Predictions of a model fitted to DFT (not first-principles results).

Crystal  Space group  Theory  Result
MgMn<sub>3</sub>Ni<sub>3</sub>Al<sub>4</sub>  P-6m2, no. 187  ML-r²SCAN  formation energy -0.34 eV atom⁻¹
HfNbSn<sub>2</sub>F<sub>12</sub>  Cc, no. 9  ML-r²SCAN and r²SCAN+rVV10  electronic part of the relative permittivity (ε<sub>el</sub>) 2.71